Surrogate-model predictions

formula & functional & remark & work of separation [J/m²] \\
\hline
R-3m SrCN2(01-12) on P-31m Li2ZrF6(10-11) & estimated r2SCAN+rVV10 & - & 0.48 \\
orthorhombic CrB (010)/trigonal ZrTe2 (0001) stack & estimated r2SCAN+rVV10 & - & 1.6 \\
orthorhombic ScGe2 (001)/tetragonal MnF2 (101) stack & estimated r2SCAN+rVV10 & this method failed a lab check: work of separation & 1.2 \\
cubic LaMg (110)/tetragonal In (101) stack & estimated r2SCAN+rVV10 & - & 1.78 \\
Cmcm ScSi(010) on Pm-3m CoAl(110) & estimated r2SCAN+rVV10 & - & 2.78 \\
cubic SiGe (110)/tetragonal ZnF2 (110) stack & estimated r2SCAN+rVV10 & - & 1.22 \\
Mo(110) on K-ended KMgF3(001) (cubic perovskite structure) & estimated r2SCAN+rVV10 & this method failed a lab check: a work of adhesion's change between two substrates & 0.34 \\
cubic Au (110)/orthorhombic HfSi (210) stack & estimated r2SCAN+rVV10 & - & 2.6 \\
P6/mmm ThNi2(0001) on Pm-3m LiTl(100) & estimated r2SCAN+rVV10 & - & 2.29 \\
TiSi2 (010) [Cmcm]/tetragonal Pd4S (001) stack & estimated r2SCAN+rVV10 & - & 4.61 \\
tetragonal Hf3Te2 (001)/cubic ScB12 (100) stack & estimated r2SCAN+rVV10 & - & 0.55 \\
AgMg (110) in contact with Ta-terminated 211 MAX-type Ta2AlC (0001) & estimated r2SCAN+rVV10 & this method has passed no lab check, and failed one on pairs that react & 3.22 \\
hexagonal Hf (0001)/hexagonal YCu5 (0001) stack & estimated r2SCAN+rVV10 & - & 3.65 \\
cubic Au (100)/tetragonal Pb2ZrTiO6 (110) [perovskite (100)] stack & estimated r2SCAN+rVV10 & this method failed a lab check: work of separation & 1.03 \\
monoclinic CuAl (11-2)/cubic TiTc (110) stack & estimated r2SCAN+rVV10 & - & 4 \\
Pa-3 CuS2(110) on Pm-3m NbIr3(110) & estimated r2SCAN+rVV10 & - & 4.06 \\
Os (0001) in contact with ZrO2 (−111) (baddeleyite type) & estimated r2SCAN+rVV10 & this method failed a lab check: a work of adhesion's change between two substrates & 1.56 \\
R-3m AgScO2(0001) on P42/mnm GeO2(110) & estimated r2SCAN+rVV10 & - & 0.83 \\
monoclinic Ni3Sn4 (20-1)/cubic HfO2 (111) stack & estimated r2SCAN+rVV10 & this method failed a lab check: work of separation & 0.58 \\
trigonal HfTe2 (0001)/cubic NaCl (110) stack & estimated r2SCAN+rVV10 & this method failed a lab check: work of separation & 0.21 \\
rhombohedral Zr3O (0001)/tetragonal SnO2 (101) stack & estimated r2SCAN+rVV10 & this method failed a lab check: work of separation & 6.29 \\
P-6m2 TaN(10-11) on P-3m1 CaZn2As2(0001) & estimated r2SCAN+rVV10 & this method failed a lab check: work of separation & 2.35 \\
orthorhombic PbCl2 (100)/cubic CaTe (100) stack & estimated r2SCAN+rVV10 & - & 0.44 \\
cubic Pt (100)/cubic NbC (100) stack & estimated r2SCAN+rVV10 & - & 3.52 \\